Estimated by a model fitted to DFT

α-Al2O3 [R-3c], complex of copper substituting for aluminum and the oxygen self-interstitial (Cu_Al–O_i)
functional: ML-HSE06
complex binding energy for (Cu_Al-O_i)^0 from Cu_Al^0 + O_i^0 (> 0 is attractive): 1.18 eV

tetragonal SrTiO3 [I4/mcm], Si on Ti's site next to interstitial Ni
functional: ML-HSE06
remark: shallow levels aren't counted
ε(1+/2+) − E_v: 1.9 eV

4H-SiC [P63mc], Ti on C's site next to interstitial O
functional: ML-predicted HSE06
complex binding energy for E_F at the CBM (> 0 is attractive): 1.05 eV

rocksalt MgO [Fm-3m], arsenic interstitial migration, q=+1
functional: estimated r2SCAN
migration barrier: 1.08 eV

hcp Ti [P6_3/mmc], diffusion of the Bi_Ti-V_Ti complex
functional: surrogate r2SCAN
migration barrier: 0.75 eV

WC-type TaN [P-6m2], diffusion of the Sn_Ta-V_Ta complex
functional: estimated r2SCAN
migration barrier: 3.54 eV

wurtzite AlN, complex of iron substituting for aluminum and an interstitial sodium atom (Fe_Al–Na_i)
functional: ML-predicted HSE06
complex binding energy for E_F at midgap (> 0 is attractive): 0.43 eV

monoclinic HfO2, complex of lanthanum substituting for hafnium and an interstitial nickel atom (La_Hf–Ni_i)
functional: ML-predicted HSE06
complex binding energy for neutral pair from neutral constituents (> 0 is attractive): 3.11 eV

wurtzite GaN [P63mc], Lu on Ga's site next to interstitial Ga
functional: ML-estimated HSE06
remark: shallow levels aren't counted
ε(1-/1+) − E_v: 3.08 eV

Hf1 O4 Zr1 [Pc], complex of antimony substituting for hafnium and tungsten substituting for zirconium (SbHf–WZr), chemically ordered alloy
functional: ML-HSE06
complex binding energy for (Sb_Hf-W_Zr)^4- from Sb_Hf^1- + W_Zr^3- (> 0 is attractive): -0.06 eV

zircon-type HfSiO4, complex of molybdenum substituting for hafnium and tungsten substituting for silicon (MoHf–WSi)
functional: ML-estimated HSE06
complex binding energy for (Mo_Hf-W_Si)^4+ from Mo_Hf^2+ + W_Si^2+ (> 0 is attractive): -1.37 eV

monoclinic ZrO2 [P2_1/c], complex of barium substituting for zirconium and tellurium substituting for oxygen (BaZr–TeO)
functional: estimated HSE06
remark: shallow levels aren't counted
ε(2+/4+) − E_v: 1.32 eV

bixbyite In2O3, complex of tantalum substituting for indium and zinc substituting for indium (TaIn–ZnIn)
functional: estimated HSE06
complex binding energy for E_F at midgap (> 0 is attractive): 0.99 eV

zinc-blende GaAs [F-43m], Ga on As's site next to Ge on Ga's site
functional: surrogate HSE06
remark: shallow levels aren't counted
ε(1-/0) − E_v: 0.39 eV

diamond cubic Si [Fd-3m], complex of substitutional aluminum and substitutional gold (AlSi–AuSi)
functional: estimated HSE06
complex binding energy for (Al_Si-Au_Si)^1+ from Al_Si^1- + Au_Si^1+ + h⁺ (> 0 is attractive): 1.27 eV

zinc-blende GaP [F-43m], Lu on Ga's site next to interstitial F
functional: ML-estimated HSE06
complex binding energy for E_F at the VBM (> 0 is attractive): 0.45 eV

cubic BN, complex of the boron vacancy and an interstitial sodium atom (V_B–Na_i)
functional: ML-predicted HSE06
remark: shallow levels aren't counted
ε(2-/1-) − E_v: 2.65 eV

wurtzite ZnO [P6_3mc], complex of germanium substituting for zinc and titanium substituting for zinc (GeZn–TiZn)
functional: surrogate HSE06
complex binding energy for (Ge_Zn-Ti_Zn)^1+ from Ge_Zn^0 + Ti_Zn^1+ (> 0 is attractive): 0.22 eV

A-La2O3, complex of an interstitial fluorine atom and an interstitial potassium atom (F_i–K_i)
functional: ML-HSE06
complex binding energy for neutral pair from neutral constituents (> 0 is attractive): 4.62 eV

zincblende ZnTe [F-43m], tungsten interstitial migration, q=+4
functional: ML-estimated HSE06
migration barrier: 1.67 eV

cubic diamond (C), complex of substitutional chlorine and substitutional tin (ClC–SnC)
functional: ML-estimated HSE06
complex binding energy for (Cl_C-Sn_C)^1+ from Cl_C^1+ + Sn_C^0 (> 0 is attractive): 0.87 eV

diamond-cubic Ge [Fd-3m], diffusion of the Sb_Ge-V_Ge complex, q=+2
functional: ML-r2SCAN
migration barrier: 1.17 eV

α-quartz SiO2 [P3_221], diffusion of the N_O-V_O complex, q=0
functional: estimated r2SCAN
migration barrier: 4.26 eV

Sc2O3 [Ia-3], Ta migration by the interstitial mechanism, bixbyite, charge +3
functional: surrogate r2SCAN
migration barrier: 2.25 eV

monoclinic Ga2O3, complex of fluorine substituting for oxygen and phosphorus substituting for oxygen (FO–PO)
functional: surrogate HSE06
remark: shallow levels aren't counted
ε(0/2+) − E_v: 2.17 eV

2H-MoS2 [P63/mmc], Se on S's site next to Si on S's site
functional: ML-HSE06
remark: shallow levels aren't counted
ε(1-/0) − E_v: 0.8 eV

ZnS [F-43m], Si migration by the vacancy mechanism, zinc-blende, on Zn's site, paired with a vacancy of Zn, charge 0
functional: ML-estimated r2SCAN
migration barrier: 2.14 eV

beta-Si3N4, complex of germanium substituting for silicon and scandium substituting for silicon (GeSi–ScSi)
functional: estimated HSE06
complex binding energy for neutral pair from neutral constituents (> 0 is attractive): 0.02 eV

anatase TiO2, complex of fluorine substituting for oxygen and magnesium substituting for titanium (FO–MgTi)
functional: ML-HSE06
complex binding energy for (F_O-Mg_Ti)^1- from F_O^1+ + Mg_Ti^2- (> 0 is attractive): 0.39 eV

bcc W [Im-3m], diffusion of the Ba_W-V_W complex
functional: ML-estimated r2SCAN
migration barrier: 2.32 eV

Ga1 In1 O4 Zn1 [P2/m], complex of aluminum substituting for gallium and strontium substituting for zinc (AlGa–SrZn), chemically ordered alloy
functional: ML-predicted HSE06
remark: shallow levels aren't counted
ε(0/1+) − E_v: 0.19 eV

cubic Y2O3 [Ia-3], complex of germanium substituting for yttrium and zinc substituting for yttrium (GeY–ZnY)
functional: ML-predicted HSE06
remark: shallow levels aren't counted
E_c − ε(0/1+): 4.6 eV